According to ML-r2SCAN+rVV10, Ti$_{0.45}$Al$_{0.33}$Ba$_{0.22}$O$_{1.19}$N$_{0.28}$ glass (remark: a learned potential made the glass) has a Young's modulus E of 94 GPa.

According to ML-r2SCAN+rVV10, amorphous Si79Na21 oxide (remark: a learned potential made the glass) has a Young's modulus E of 58 GPa.